Surrogate-model predictions

Calculations on interstitial Li next to an extra H atom between lattice sites in wurtzite AlN with ML-predicted HSE06 yield a E_B (neutral) of 4.19 eV.